These calculated values have been blurred a little, so none is exact

crystal & case & theory & remark & result \\
\hline
monoclinic HfO2 & complex of In at a Hf site and Lu substituting for Hf & approximate HSE06 & the host may rearrange around In_Hf–Lu_Hf(0) & transition level for 0/-2 relative to the VBM 0.94 eV \\
sapphire (Al2O3) & substitutional Ti on the Al site in the first coordination shell of substitutional Ge on the Al site & approximate HSE06 & some electrons of Ge_Al–Ti_Al(-3) may be the host's own & thermodynamic -2/-3 level above the valence band 7.67 eV \\